Surrogate-model predictions

LuNiSb (110) covered by ScAuSn (100)
functional: ML-r2SCAN+rVV10
separation work: 1.87 J/m2

Mg3Sb2 (0001) covered by AgScSe2 (10-12)
functional: ML-r2SCAN+rVV10
separation work: 1.02 J/m2

Pnnm CaBr2(010) on Pm-3m Na3OCl(100)
functional: ML-r2SCAN+rVV10
separation work: 0.96 J/m2

Pd (001)–scheelite-type BaWO4 (001) interface
functional: ML-r2SCAN+rVV10
remark: this method failed a lab check: a work of adhesion's change between two substrates
ideal work of separation (W_sep): 0.77 J/m2

Ba3P4 (110) covered by Zr (10-11)
functional: ML-r2SCAN+rVV10
remark: this method failed a lab check: work of separation
separation work: 2.06 J/m2

Hf (0001)–rock salt-type NbN (110) interface
functional: ML-r2SCAN+rVV10
remark: this method has passed no lab check, and failed one on pairs that react
ideal work of separation (W_sep): 4.25 J/m2

PtO2 (010) covered by CrO2 (110)
functional: ML-r2SCAN+rVV10
remark: this method failed a lab check: work of separation
separation work: 0.93 J/m2

MgAu (110) covered by RuO2 (101)
functional: ML-r2SCAN+rVV10
separation work: 2.26 J/m2

TbMg (100) covered by MoN (10-10)
functional: ML-r2SCAN+rVV10
separation work: 3.47 J/m2

Zr(0001) on Ta-ended Ta2B(001) (CuAl2 structure)
functional: ML-r2SCAN+rVV10
remark: this method has passed no lab check, and failed one on pairs that react
ideal work of separation (W_sep): 4.02 J/m2

BaPd (010) covered by AuSn (10-11)
functional: ML-r2SCAN+rVV10
separation work: 1.77 J/m2

Ca3SiO (110) covered by TaO2 (110)
functional: ML-r2SCAN+rVV10
remark: this method failed a lab check: work of separation
separation work: 1.94 J/m2

Cu2ZnGeS4 (103) covered by Mg (0001)
functional: ML-r2SCAN+rVV10
remark: this method failed a lab check: work of separation
separation work: 1.16 J/m2

Au (111) covered by TmAu (110)
functional: ML-r2SCAN+rVV10
separation work: 2.79 J/m2

Mo2C (010) covered by Th (110)
functional: ML-r2SCAN+rVV10
separation work: 3.88 J/m2

Mo (100) covered by HfB12 (100)
functional: ML-r2SCAN+rVV10
separation work: 5.89 J/m2

Na3OCl (110) covered by NbB2 (10-11)
functional: ML-r2SCAN+rVV10
remark: this method failed a lab check: work of separation
separation work: 0.95 J/m2

Cmmm BiTi8O7(010) on P21/m HfTe3(001)
functional: ML-r2SCAN+rVV10
separation work: 1.25 J/m2

CoGe2 (111) covered by α-W (111)
functional: ML-r2SCAN+rVV10
separation work: 3.93 J/m2

PtS (110) covered by t-ZrO2 (101)
functional: ML-r2SCAN+rVV10
separation work: 0.82 J/m2

ZrTe (11-20) covered by Ti5Si3 (0001)
functional: ML-r2SCAN+rVV10
separation work: 2.64 J/m2

P-3m1 Tm2O2S(0001) on P63mc ZnO(0001)B
functional: ML-r2SCAN+rVV10
separation work: 1.69 J/m2

Al (001)–Y-terminated aluminium diboride-type YB2 (0001) interface
functional: ML-r2SCAN+rVV10
remark: this method has passed no lab check, and failed one on pairs that react
ideal work of separation (W_sep): 2.67 J/m2

Fm-3m TbAs(100) on Ima2 Ba2In2O5(100)
functional: ML-r2SCAN+rVV10
remark: this method failed a lab check: work of separation
separation work: 2.24 J/m2